Estimated by a model fitted to DFT

crystal	symmetry	case	method	remark	result
β-Ga2O3	-	complex of a Nb atom occupying a Ga site and Sn at a Ga site	ML-estimated HSE06	shallow levels aren't counted	thermodynamic +2/+1 level above the valence band 3.22 eV
cubic Sc2O3	-	interstitial Co and a single F interstitial side by side	ML-estimated HSE06	shallow levels aren't counted	+2/+1 charge-state transition energy above the VBM 1.38 eV
quartz (SiO2)	P3221	V_Si-C_i complex	surrogate HSE06	shallow levels aren't counted	transition level above valence band (0/-1) 4.51 eV
zinc-blende InP	-	Mg_In substitution next to an extra, interstitial Ni atom	estimated HSE06	shallow levels aren't counted	ε(+1/0) referenced to the valence band edge 0.65 eV
β-Si3N4	P63/m	Si on N's site next to interstitial vanadium (V, which isn't a vacancy)	estimated HSE06	shallow levels aren't counted	donor level (0/+1) above Ev 3.05 eV
crystalline InGaZnO4, with Ga and Zn ordered in rows	-	Ca-on-Ga substitution in the first coordination shell of a single Li atom replacing Ga	estimated HSE06	shallow levels aren't counted	thermodynamic 0/-1 level above the valence band 1.05 eV
monoclinic HfO2	-	P in place of one O atom beside a Lu_Hf substitution	estimated HSE06	shallow levels aren't counted	0/-2 level, VBM-referenced 2.82 eV
α-SnO	-	N on O's site next to Te on O's site	ML-estimated HSE06	shallow levels aren't counted	transition level above valence band (0/-1) 0.28 eV